Estimated by a model fitted to DFT

[ML-hybrid DFT (HSE06)] monoclinic HfO2 (P21/c), Ti on Hf's site next to W on Hf's site (remark: shallow levels aren't counted): (+/0) thermodynamic transition level above the valence band edge = 3.45 eV